PuNp$_3$Tl$_4$S$_8$ (space group R-3m, No. 166) / ML-r2SCAN+rVV10 / in-plane electron effective mass m*$_{ab}$: 7.2 m0
Si$_3$Ge$_9$H$_{16}$O$_{16}$ (space group R-3, No. 148) / ML-r2SCAN / in-plane electron effective mass m*$_{ab}$: 2.01 m0
LaInWO6 (space group P312) / ML-r2SCAN / in-plane electron effective mass m*$_{ab}$: 0.87 m0
YCl$_2$H (space group P6$_3$/mmc, No. 194) / ML-r2SCAN+rVV10 / in-plane electron effective mass m*$_{ab}$: 1.69 m0
LiBrF$_2$ (space group R-3m, No. 166) / ML-r2SCAN / in-plane electron effective mass m*$_{ab}$: 1.62 m0
YCBO₅ (space group P3₁, no. 144) / ML-r2SCAN / in-plane electron effective mass m*$_{ab}$: 5.8 m0
Sn$_2$CuCoZr$_2$ (space group P-4m2, No. 115) / ML-r2SCAN / in-plane electron effective mass m*$_{ab}$: 0.76 m0
NiTlAs$_3$O$_9$ (space group R3, No. 146) / ML-r2SCAN+U / in-plane electron effective mass m*$_{ab}$: 0.67 m0
SrAu2Se2 (space group I41/amd) / ML-r2SCAN+rVV10 / in-plane electron effective mass m*$_{ab}$: 0.40 m0
PbTl$_4$S$_3$ (space group P4/ncc, No. 130) / ML-r2SCAN+rVV10 / in-plane electron effective mass m*$_{ab}$: 0.253 m0
As$_2$Be$_3$ (space group P-3m1, No. 164) / ML-r2SCAN+rVV10 / in-plane electron effective mass m*$_{ab}$: 0.270 m0
LiSr$_2$NaSb$_2$ (space group P-62m, No. 189) / ML-r2SCAN+rVV10 / in-plane electron effective mass m*$_{ab}$: 0.59 m0
Cr$_3$PoBr$_7$ (space group P3m1, No. 156) / ML-r2SCAN+rVV10 / in-plane electron effective mass m*$_{ab}$: 1.53 m0
BaSbNbO6 (space group P-31c) / ML-r2SCAN / in-plane electron effective mass m*$_{ab}$: 0.68 m0
Y3Ag3ZrS8 (space group R-3m) / ML-r2SCAN+rVV10 / in-plane electron effective mass m*$_{ab}$: 0.94 m0
Mo3Te4Se2 (space group P-6m2) / ML-r2SCAN+rVV10 / in-plane electron effective mass m*$_{ab}$: 0.42 m0